Estimates for ideal, clean interfaces

ML-predicted r2SCAN+rVV10 run on R-3c Ti2O3(11-20) on Fm-3m La(111) finished: work of separation = 2 J/m²
ML-predicted r2SCAN+rVV10 run on hexagonal C(0001)/CsCl-type YbIn(111) finished: work of separation = 0.8 J/m²